triclinic Ba6Cr3FeGe6O25Sb [P-1, no. 2] by ML-r2SCAN+U and HSE06 -> optical permittivity ε_opt 3.5
ScH4Al(CO3)(OH)2 [Pnma] by ML-HSE -> optical permittivity ε_opt 2.5